Surrogate-model predictions

We ran ML-estimated hybrid DFT (HSE06) on B on the Hf site complexed with Sn on the Hf site in baddeleyite-type hafnium(IV) oxide and found that its binding energy E_b (B_Hf[-] + Sn_Hf[0] ⇌ (B_Hf-Sn_Hf)[-], positive if bound) is 0.27 eV. We ran ML-estimated hybrid DFT (HSE06) on I on the O site complexed with an O vacancy in sapphire (aluminum(III) oxide) and found that its binding energy E_b (I_O[-] + V_O[2-] ⇌ (I_O-V_O)[3-], positive if bound) is 2.23 eV. We ran ML-predicted hybrid DFT (HSE06) on As on C's site next to Sn on Si's site in 4H-SiC in P63mc and found that its binding energy E_b (neutral defects, positive if bound) is -0.35 eV.